Machine-learning estimates for known or invented materials.

Au(111) on top of ScPO4(100) by ML-r²SCAN+rVV10 with HSE06 band edges → φBn 2.6 eV
Cr(110) on top of BaO-terminated BaTiO3(001) by ML-r²SCAN+rVV10 with HSE06 band edges → φBn 0.4 eV
Al(001) on AlF3(01−12) (rhombohedral trifluoride structure) by ML-r²SCAN+rVV10 with HSE06 band edges → φBn 1.8 eV
Fe(110) on C(111) (diamond structure) by ML-r²SCAN+rVV10 with HSE06 band edges → φBn 3.9 eV
Sb(0001) on top of Sr-terminated SrSnO3(010) by ML-r²SCAN+rVV10 with HSE06 band edges → φBn 1.5 eV
Ni(001) on top of AlN(11−20) by ML-r²SCAN+rVV10 with HSE06 band edges → φBn 3.1 eV
Pb(111) on C(110) (diamond structure) by ML-r²SCAN+rVV10 with HSE06 band edges → φBn 4.1 eV
Cd(0001) on top of SrF2(110) by ML-r²SCAN+rVV10 with HSE06 band edges → φBn 3.7 eV
La(001) on ZrO2(001) (tetragonal zirconia structure) by ML-r²SCAN+rVV10 with HSE06 band edges → φBn 0.8 eV
Ag(001) on top of LaOBr(001) by ML-r²SCAN+rVV10 with HSE06 band edges → φBn 1.2 eV
Tl(0001) on top of LiF(110) by ML-r²SCAN+rVV10 with HSE06 band edges → φBn 5.7 eV
TiAl(101) on top of YVO4(100) by ML-r²SCAN+rVV10 with HSE06 band edges → φBn 0.3 eV
Pd(001) on top of Li2O(110) by ML-r²SCAN+rVV10 with HSE06 band edges → φBn 4.0 eV
Bi(0001) on top of Bi2O3(−101) by ML-r²SCAN+rVV10 with HSE06 band edges → φBn 1.7 eV
Ir(001) on top of KCl(110) by ML-r²SCAN+rVV10 with HSE06 band edges → φBn 2.9 eV
RuAl(110) on top of Y2O3(110) by ML-r²SCAN+rVV10 with HSE06 band edges → φBn 2.3 eV
Ga(010) on LaAlO3(10−14) (rhombohedral perovskite structure) by ML-r²SCAN+rVV10 with HSE06 band edges → φBn 1.4 eV
Re(0001) on top of TiO2-terminated BaTiO3(001) by ML-r²SCAN+rVV10 with HSE06 band edges → φBn 0.1 eV
RuAl(110) on top of AlF3(10−10) by ML-r²SCAN+rVV10 with HSE06 band edges → φBn 2.6 eV
La(001) on B2O3(01−11) (trigonal boria structure) by ML-r²SCAN+rVV10 with HSE06 band edges → φBn 2.3 eV
Cu(111) on top of KBr(110) by ML-r²SCAN+rVV10 with HSE06 band edges → φBn 2.3 eV
V(110) on MgCO3(10−14) (calcite structure) by ML-r²SCAN+rVV10 with HSE06 band edges → φBn 2.2 eV
Tl(0001) on top of PbF2(110) by ML-r²SCAN+rVV10 with HSE06 band edges → φBn 2.0 eV
Sn(100) on top of B2O3(01−11) by ML-r²SCAN+rVV10 with HSE06 band edges → φBn 3.0 eV
Pt3Sn(111) on top of AlF3(10−10) by ML-r²SCAN+rVV10 with HSE06 band edges → φBn 2.7 eV
TiN(001) on Y2Si2O7(111) (thortveitite structure) by ML-r²SCAN+rVV10 with HSE06 band edges → φBn 1.6 eV
Tl(0001) on top of ZnWO4(010) by ML-r²SCAN+rVV10 with HSE06 band edges → φBn 0.4 eV
Ni(001) on top of ZnTiO3(0001) by ML-r²SCAN+rVV10 with HSE06 band edges → φBn 1.8 eV
Cr(110) on top of α-silicon nitride-structured Si3N4(10−10) by ML-r²SCAN+rVV10 with HSE06 band edges → φBn 3.6 eV
Mo(110) on top of corundum-structured In2O3(0001) by ML-r²SCAN+rVV10 with HSE06 band edges → φBn -0.7 eV
Ta(110) on top of LiCl(110) by ML-r²SCAN+rVV10 with HSE06 band edges → φBn 3.0 eV
Co(0001) on top of ZnO(10−10) by ML-r²SCAN+rVV10 with HSE06 band edges → φBn 0.1 eV